| Formula | Method | Remark | Formation energy [eV per atom] |
|---|---|---|---|
| amorphous aluminum magnesium titanium silicon oxide (Mg/(Al+Mg+Ti+Si) = 0.32, Ti/(Al+Mg+Ti+Si) = 0.15, Si/(Al+Mg+Ti+Si) = 0.09) | ML-r²SCAN | a learned potential made the glass | -3.1 |
| amorphous Se-As-Ge (32 at.% As and 26 at.% Ge, balance Se) | ML-r2SCAN+D3 | a learned potential made the glass | -0.1 |
| amorphous silicon aluminum tantalum oxide (Al/(Si+Al+Ta) = 0.31, Ta/(Si+Al+Ta) = 0.29) | ML-r²SCAN | a learned potential made the glass | -3.0 |
| amorphous As32S13Se46Te9 | ML-r2SCAN+D3 | a learned potential made the glass | 0.0 |
| amorphous Se-Ge-As-Sb-Te (27 at.% Ge, 16 at.% As, 14 at.% Sb and 11 at.% Te, balance Se) | ML-r2SCAN+D3 | a learned potential made the glass | 0.0 |
| amorphous As42Y31Ta27 oxide | ML-r²SCAN | a learned potential made the glass | -2.8 |
| amorphous As36Ga8Se56 | ML-r2SCAN+D3 | a learned potential made the glass | -0.1 |
| amorphous SiMgON (31.1 at.% Si, 8.3 at.% Mg, 41.3 at.% O and 19.4 at.% N) | ML-r²SCAN | a learned potential made the glass | -2.2 |
| amorphous Se-As-Te-Ge (30 at.% As, 22 at.% Te and 6 at.% Ge, balance Se) | ML-r2SCAN+D3 | a learned potential made the glass | 0.0 |
| amorphous SiYAlON (29.3 at.% Si, 5.5 at.% Y, 1.8 at.% Al, 50.7 at.% O and 12.7 at.% N) | ML-r²SCAN | a learned potential made the glass | -2.6 |
| amorphous silicon lanthanum aluminum titanium oxide (La/(Si+La+Al+Ti) = 0.26, Al/(Si+La+Al+Ti) = 0.2, Ti/(Si+La+Al+Ti) = 0.09) | ML-r²SCAN | a learned potential made the glass | -3.2 |
| amorphous Te-Ge-As-Se-Al (28 at.% Ge, 17 at.% As, 10 at.% Se and 9 at.% Al, balance Te) | ML-r2SCAN+D3 | a learned potential made the glass | -0.1 |
| amorphous S-Ge-As-Ga (29 at.% Ge, 27 at.% As and 10 at.% Ga, balance S) | ML-r2SCAN+D3 | a learned potential made the glass | -0.2 |
| amorphous Ge67Sr28Sc5 oxide | ML-r²SCAN | a learned potential made the glass | -2.5 |
| amorphous SiYON (34.9 at.% Si, 3 at.% Y, 37.2 at.% O and 24.8 at.% N) | ML-r²SCAN | a learned potential made the glass | -2.1 |
| amorphous silicon yttrium tantalum oxide (Y/(Si+Y+Ta) = 0.31, Ta/(Si+Y+Ta) = 0.15) | ML-r²SCAN | a learned potential made the glass | -3.2 |
| amorphous S-Sb (44 at.% Sb, balance S) | ML-r2SCAN+D3 | a learned potential made the glass | -0.2 |
| amorphous Se-S-As-Ge (33 at.% S, 20 at.% As and 7 at.% Ge, balance Se) | ML-r2SCAN+D3 | a learned potential made the glass | 0.0 |
| amorphous YBiScON (21.2 at.% Y, 14 at.% Bi, 7.2 at.% Sc, 46.2 at.% O and 11.5 at.% N) | ML-r²SCAN | a learned potential made the glass | -2.4 |
| amorphous aluminum silicon titanium oxide (Al0.87Si0.1Ti0.03O1.565) | ML-r²SCAN | a learned potential made the glass | -3.1 |
| amorphous SiYSrON (30.6 at.% Si, 3.8 at.% Y, 3.4 at.% Sr, 46 at.% O and 16.2 at.% N) | ML-r²SCAN | a learned potential made the glass | -2.5 |
| amorphous Ge25Sb4Te22Se49 | ML-r2SCAN+D3 | a learned potential made the glass | -0.1 |
| amorphous titanium tantalum scandium silicon oxide (Ta/(Ti+Ta+Sc+Si) = 0.19, Sc/(Ti+Ta+Sc+Si) = 0.16, Si/(Ti+Ta+Sc+Si) = 0.1) | ML-r²SCAN | a learned potential made the glass | -2.9 |
| amorphous SiMgScON (26.1 at.% Si, 7.7 at.% Mg, 4.6 at.% Sc, 51.1 at.% O and 10.5 at.% N) | ML-r²SCAN | a learned potential made the glass | -2.6 |
| amorphous TaSiAlYON (15.5 at.% Ta, 10.5 at.% Si, 9 at.% Al, 1.1 at.% Y, 42.2 at.% O and 21.7 at.% N) | ML-r²SCAN | a learned potential made the glass | -2.3 |
| amorphous Ge-Te-As-Sb (25 at.% Te, 24 at.% As and 23 at.% Sb, balance Ge) | ML-r2SCAN+D3 | a learned potential made the glass | 0.1 |
| amorphous SiAlScON (18.2 at.% Si, 18.2 at.% Al, 3.2 at.% Sc, 44.1 at.% O and 16.3 at.% N) | ML-r²SCAN | a learned potential made the glass | -2.5 |
| amorphous silicon scandium tantalum oxide (Si0.78Sc0.18Ta0.04O1.93) | ML-r²SCAN | a learned potential made the glass | -3.0 |
| amorphous SiAlSrON (26.7 at.% Si, 9.4 at.% Al, 3.1 at.% Sr, 40.7 at.% O and 20 at.% N) | ML-r²SCAN | a learned potential made the glass | -2.3 |
| amorphous Te-Na-As-Ga (9 at.% Na, 7 at.% As and 6 at.% Ga, balance Te) | ML-r2SCAN+D3 | a learned potential made the glass | -0.1 |
| amorphous As46Ga11S21Te22 | ML-r2SCAN+D3 | a learned potential made the glass | -0.1 |
| amorphous SiAlYON (26.4 at.% Si, 9.7 at.% Al, 2.7 at.% Y, 41 at.% O and 20.2 at.% N) | ML-r²SCAN | a learned potential made the glass | -2.3 |